Rough figures, taken from calculations and perturbed at random

approximate HSE06 gives a nearest-neighbor pair of Ta substituting for Hf and Si substituting for Hf in o-HfO2 (Pca21) a stabilization energy of the pair in Si_Hf(-2) + Ta_Hf(0) → Si_Hf–Ta_Hf(-2) of 0.38 eV.